Output of a DFT surrogate (not simulated directly)

Q: What does ML-r2SCAN give for the AlIn₂BTe₂O₄ (0001) surface (No. 160)?
A: The surface energy is 0.25 J m⁻².

Q: What does ML-r²SCAN with HSE06 band edges give for an aluminum-for-magnesium substitution (AlMg) in MgF₂ (No. 136) (remark: further charges may be stable)?
A: The (+1/0) CTL above the VBM is 8.24 eV.

Q: What does ML-HSE06 with spin-orbit coupling give for Mg₄InGa₃Cu₄S₁₂ (No. 11)?
A: The estimated electronic band gap is 1.93 eV.

Task: estimate the ML-r²SCAN+rVV10 result for the MgSe (101̄0) surface (No. 186) (from the bulk band edges).
Answer: ionisation energy 6.64 eV